Learned estimates of DFT results (not first-principles results)

amorphous Si78La13Ti9 oxide | ML-HSE06 (remark: a learned potential made the glass) | predicted bandgap with tail states 5.05 eV
a-CuNiAl (atomic ratio Cu:Ni:Al = 45:39:16) | ML-r2SCAN (remark: a learned potential made the glass) | density 7.98 g/cm3